Machine-learning estimates, not calculations

{"compound": "Fd-3m LuIr2(111) on Fm-3m Yb(100)", "method": "surrogate r2SCAN+rVV10", "work of separation [J/m²]": 3.07}
{"compound": "P-3m1 TiTe2(0001) on Fm-3m Ca(100)", "method": "surrogate r2SCAN+rVV10", "work of separation [J/m²]": 1.64}
{"compound": "Pm-3m Cu3Au(100) on Im-3m Li(110)", "method": "surrogate r2SCAN+rVV10", "work of separation [J/m²]": 2.27}
{"compound": "trigonal La₂O₃(0001) grown on K₃P(10-10)", "method": "surrogate r2SCAN+rVV10", "work of separation [J/m²]": 0.3}
{"compound": "Fm-3m LaTe(100) on R3c ZnSnO3(11-20)", "method": "surrogate r2SCAN+rVV10", "remark": "this method failed a lab check: work of separation", "work of separation [J/m²]": 2.5}
{"compound": "F-43m ZnSe(111)B on R-3m La2GeI2(0001)", "method": "surrogate r2SCAN+rVV10", "work of separation [J/m²]": 0.27}
{"compound": "Fm-3m GeTe(100) on Pm-3m CsPbF3(100)", "method": "surrogate r2SCAN+rVV10", "work of separation [J/m²]": 0.31}
{"compound": "Fm-3m Ir(111) on P-3m1 Ge2As2Te5(0001)", "method": "surrogate r2SCAN+rVV10", "remark": "this method failed a lab check: work of separation", "work of separation [J/m²]": 1.74}
{"compound": "Ca₂SnO₄(010) grown on CaMg₂N₂(0001)", "method": "surrogate r2SCAN+rVV10", "work of separation [J/m²]": 1.59}
{"compound": "P63/mmc Lu(10-10) on Fm-3m RbBr(100)", "method": "surrogate r2SCAN+rVV10", "remark": "this method failed a lab check: work of separation", "work of separation [J/m²]": 0.45}
{"compound": "NbTe₄(100) grown on CoO(100)", "method": "surrogate r2SCAN+rVV10", "remark": "this method failed a lab check: work of separation", "work of separation [J/m²]": 0.7}
{"compound": "Ti₅Si₄(001) grown on VB₂(10-12)", "method": "surrogate r2SCAN+rVV10", "work of separation [J/m²]": 4.11}